Estimates, from a fitted model

Columns: ML-estimated band gap [eV]; ML-estimated melting point [K]
KVSe2, 0.80 1324
Ca2NiMoO6, 1.96 1918
Cd2GeSe4, 1.83 1126
YBrS, 3.85 1500
TiS0.05O1.95 (space group P42/mnm), 2.92 2023
Nd3O3Sb, 0.99 2054
K2SrSiS4, 4.16 1327
Cu3VTe2S2, 0.87 1183
Ba5Y8Mn4S21, 2.01 1751
Cu2Se0.6S0.4, 1.39 1293
RbBiGe2Se6 (space group P21), 1.53 917
KSnAsO5, 3.95 1467
Na6Al6Rh4Ge3S24, 2.01 1125
Ba3LaV3O12, 3.38 1652
EuPW2O9, 2.31 1368
Li2S0.99Se0.01, 4.25 1644
In8Te8.56S6.44 (space group No. 15), 1.21 986
CaFe2O6, 0.78 1342
NiS0.8O0.2, 0.68 1419
BAs0.25P0.75 (space group No. 216), 2.04 2289
B3W(ClO2)3, 3.32 674
K2MoH8Br2O7, 3.67 567
Mg0.86Cu0.14O, 2.89 2265
MnZnW3O8, 1.45 1637